Within ML-r²SCAN+D3, amorphous As33Si7Se28Te32 (remark: a learned potential made the glass) is found to have a predicted gap without tail states of 1.33 eV.
Within ML-HSE06, amorphous Si21Ge6S73 (remark: a learned potential made the glass) is found to have a predicted gap without tail states of 3.50 eV.
amorphous Al59Si26Sr15 oxynitride with 6% N was studied in ML-HSE06 (remark: a learned potential made the glass), where its predicted gap with tail states equals 4.71 eV.
Within ML-r2SCAN, amorphous Si68Al26Ti6 oxide (remark: a learned potential made the glass) is found to have a predicted gap with tail states of 3.38 eV.
a-Ga45Te18S37 was studied in ML-r²SCAN+D3 (remark: a learned potential made the glass), where its predicted gap without tail states equals 1.88 eV.
Within ML-HSE06, a-La0.39Si0.38Y0.18Al0.05O1.01N0.454 (remark: a learned potential made the glass) is found to have a predicted gap with tail states of 4.03 eV.
Within ML-HSE06, a-Ge32Si10As51Sb7 (remark: a learned potential made the glass) is found to have a predicted gap without tail states of 1.61 eV.
Within ML-r2SCAN, a-Si0.9Al0.1O1.442N0.338 (remark: a learned potential made the glass) is found to have a predicted gap with tail states of 4.12 eV.
Within ML-r2SCAN, amorphous 88.3SiO2·6.1Y2O3·5.6Ta2O5 (remark: a learned potential made the glass) is found to have a predicted gap with tail states of 4.30 eV.
Within ML-HSE06, a-Ge18As40Te42 (remark: a learned potential made the glass) is found to have a predicted gap without tail states of 1.41 eV.
amorphous Mg54Si46 oxynitride with 16% N was studied in ML-HSE06 (remark: a learned potential made the glass), where its predicted gap with tail states equals 4.37 eV.
Within ML-HSE06, amorphous 28.2La2O3·43.6SrO·28.2SiO2 (remark: a learned potential made the glass) is found to have a predicted gap with tail states of 4.89 eV.
amorphous Si22Ge10Te55Ga13 was studied in ML-HSE06 (remark: a learned potential made the glass), where its predicted gap without tail states equals 1.64 eV.
a-Si0.56Ta0.3Al0.14O1.539N0.361 was studied in ML-HSE06 (remark: a learned potential made the glass), where its predicted gap with tail states equals 3.72 eV.
Within ML-HSE06, a-Al18Sb4Te60Se18 (remark: a learned potential made the glass) is found to have a predicted gap without tail states of 1.43 eV.
Within ML-HSE06, amorphous 47.3MgO·42.9SiO2·9.9Al2O3 (remark: a learned potential made the glass) is found to have a predicted gap with tail states of 5.32 eV.